Machine-learning estimates, not calculations

ML-predicted HSE06 run on rutile SnO2 [P42/mnm], nearest-neighbour pair of one Li atom in place of a host Sn atom and an interstitial F atom finished: energy lowering upon pairing, Li_Sn(-3) + F_i(-1) → Li_Sn–F_i(-4) = -0.85 eV
estimated HSE06 run on rock-salt MgO, nearest-neighbour configuration of the P-on-O substitution and the Hf-on-Mg substitution finished: binding energy of the complex formed via Hf_Mg(+2) + P_O(+1) → Hf_Mg–P_O(+3) = -0.67 eV
ML-HSE06 run on rhombohedral LaAlO3, nearest-neighbor pair of a Ta_La substitution and Li substituting for Al finished: pair binding energy (Li_Al(+1) + Ta_La(+2) → Li_Al–Ta_La(+3)) = 0.27 eV
ML-HSE06 run on diamond-cubic Ge [Fd-3m], one Pd atom in place of a host Ge atom immediately neighbouring substitutional Pd on the Ge site finished: complex binding energy with E_F at the valence band's top = 0.92 eV
ML-HSE06 run on θ-Al2O3 [C2/m], single Se atom replacing O with C substituting for O as its nearest neighbour finished: binding energy (positive if they attract) (C_O(+2) + Se_O(0) → C_O–Se_O(+2)) = 1.6 eV
ML-HSE06 run on diamond (C), extra, interstitial Mn atom beside Sn replacing a C atom finished: reaction energy gain for Sn_C(0) + Mn_i(+2) → Sn_C–Mn_i(+2) = 0.63 eV
estimated HSE06 run on α-quartz SiO2, As_O-C_O complex (remark: shallow levels aren't counted) finished: -1/-3 thermodynamic level (from VBM) = 6.74 eV
ML-predicted HSE06 run on zinc-blende GaP, nearest-neighbor pair of Mg in place of one Ga atom and Cu at a Ga site (remark: shallow levels aren't counted) finished: position of the 0/-1 level above the VBM = 0.08 eV